Surrogate-model predictions for materials that may not exist:

According to ML-r2SCAN+rVV10, Fm-3m SrTe(100) on Fm-3m ThP(100) (remark: this method failed a lab check) has a work of interfacial separation of 0.77 J/m².

According to ML-r2SCAN meta-GGA, melt-quenched amorphous Si0.79Nb0.21O2.1 (remark: a learned potential made the glass) has a low-frequency dielectric constant of 5.35.

At the ML-r2SCAN+D3 level, amorphous Si34Sb58S8 (remark: a learned potential made the glass) shows an estimated gap without tail states of 1.15 eV.

According to ML-r2SCAN meta-GGA, BaSr3Mg20P16 (space group P-3m1, trigonal) has a m_h of 0.68 m_0.